# ML estimates for materials that may not exist

P4/mmm BaNb7O9(001) on P-3m1 Ge2Sb2Te5(0001) was studied in ML-r²SCAN+rVV10 with HSE06 band edges (remark: this method failed a lab check), where its electron barrier equals -0.24 eV. I4/mmm Mn2Au(001) on P4/nmm ThOS(001) was studied in ML-r²SCAN+rVV10 with HSE06 band edges (remark: this method failed a lab check), where its electron barrier equals -0.27 eV. a R-3m Sb(01-15) contact to Cmce BaSiN2(010) was studied in ML-r²SCAN+rVV10 with HSE06 band edges (remark: this method failed a lab check), where its electron barrier equals 3.77 eV. Within ML-r²SCAN+rVV10 with HSE06 band edges, an I4/mmm HfH2(101) contact to Fd-3m ZnRh2O4(111) (remark: this method failed a lab check) is found to have an electron barrier of 1.05 eV. P63/mmc Hf2S(0001) on Fm-3m CdF2(110) was studied in ML-r²SCAN+rVV10 with HSE06 band edges (remark: this method failed a lab check), where its electron barrier equals -0.05 eV. P-3m1 Ag2F(01-11) on P42/n Ag4SiO4(110) was studied in ML-r²SCAN+rVV10 with HSE06 band edges (remark: this method failed a lab check), where its electron barrier equals 0.69 eV. Within ML-r²SCAN+rVV10 with HSE06 band edges, P63/mmc Ti(0001) on I4/mmm Ba3In2O6(001) (remark: this method failed a lab check) is found to have an electron barrier of -0.42 eV. Fm-3m PtIn2(111) on P21/c LaVO4(001) was studied in ML-r²SCAN+rVV10 with HSE06 band edges (remark: this method failed a lab check), where its electron barrier equals 0.71 eV. Within ML-r²SCAN+rVV10 with HSE06 band edges, a Pbcn Mo2C(010) contact to P-3m1 Ge2As2Te5(0001) (remark: this method failed a lab check) is found to have an electron barrier of 0.10 eV. a C2/m TaAs2(10-1) contact to P4_12_12 MgAs4(100) was studied in ML-r²SCAN+rVV10 with HSE06 band edges (remark: this method failed a lab check), where its electron barrier equals 0.97 eV. a P6_3/mmc Ta2GaC(0001) contact to Fm-3m K2Te(110), lattice match 3 was studied in ML-r²SCAN+rVV10 with HSE06 band edges (remark: this method failed a lab check), where its electron barrier equals 0.19 eV. Within ML-r²SCAN+rVV10 with HSE06 band edges, a P6_3/mmc Zr(0001) contact to R-3m GeSb2Te4(0001) (remark: this method failed a lab check) is found to have an electron barrier of -0.05 eV. a Fd-3m YNi2(111) contact to R-3m SnSb2Te4(0001) was studied in ML-r²SCAN+rVV10 with HSE06 band edges (remark: this method failed a lab check), where its electron barrier equals -0.04 eV. Within ML-r²SCAN+rVV10 with HSE06 band edges, Fm-3m Au(111) on Fm-3m CaS(100) (remark: this method failed a lab check) is found to have an electron barrier of 1.53 eV. a Pnma PtGe(011) contact to F-43m GaP(100) was studied in ML-r²SCAN+rVV10 with HSE06 band edges (remark: this method failed a lab check), where its electron barrier equals 1.42 eV. a P6_3/mmc C(0001) contact to R-3m Bi2GeTe4(0001) was studied in ML-r²SCAN+rVV10 with HSE06 band edges (remark: this method failed a lab check), where its electron barrier equals -0.26 eV. Within ML-r²SCAN+rVV10 with HSE06 band edges, a P4/mmm FePd(001) contact to P-4m2 Si3Ge(110) [diamond structure (100)] (remark: this method failed a lab check) is found to have an electron barrier of 0.43 eV. Within ML-r²SCAN+rVV10 with HSE06 band edges, Pm-3m Pd3Sn(100) on Fm-3m NiO(100) (remark: this method failed a lab check) is found to have an electron barrier of 2.75 eV. a Pm-3m LiTl(100) contact to C2/c Ta2O5(110) was studied in ML-r²SCAN+rVV10 with HSE06 band edges (remark: this method failed a lab check), where its electron barrier equals 0.42 eV. a P6_3/mcm Y5Ge3(10-10) contact to I4_1/amd Mg2NF(001), lattice match 3 was studied in ML-r²SCAN+rVV10 with HSE06 band edges (remark: this method failed a lab check), where its electron barrier equals 1.01 eV. Within ML-r²SCAN+rVV10 with HSE06 band edges, Fm-3m Au(111) on F-43m CuI(110) (remark: this method failed a lab check) is found to have an electron barrier of 1.85 eV. Within ML-r²SCAN+rVV10 with HSE06 band edges, a Pmmn TaNi3(100) contact to P6_3mc MgTe(10-10) (remark: this method failed a lab check) is found to have an electron barrier of 1.52 eV. Within ML-r²SCAN+rVV10 with HSE06 band edges, an I4/mcm CuAl2(110) contact to Fm-3m MgO(100) (remark: this method failed a lab check) is found to have an electron barrier of 2.78 eV. a C2/m CuAl(001) contact to P6_3mc AlN(10-10) was studied in ML-r²SCAN+rVV10 with HSE06 band edges (remark: this method failed a lab check), where its electron barrier equals 2.77 eV.